ML-r2SCAN+rVV10 with HSE06 band edges predicts that a rock-salt TbAs(100) contact on rock-salt MgO(100) (remark: this method failed a lab check; 4f levels left out) has an n-type barrier height of 3.4 eV. ML-r2SCAN+rVV10 with HSE06 band edges predicts that a tetragonal Ni3P(100) contact on cubic BAs(100) (remark: this method failed a lab check) has an n-type barrier height of 1.5 eV. ML-r2SCAN+rVV10 with HSE06 band edges predicts that P6/mmm YGa2(10-11) on P63/mmc InGaO3(10-12) (remark: this method failed a lab check) has an n-type barrier height of -0.3 eV. ML-r2SCAN+rVV10 with HSE06 band edges gives a hcp Os(10-10) contact on half-Heusler YNiSb(110) (remark: this method failed a lab check) an n-type barrier height of 0.2 eV.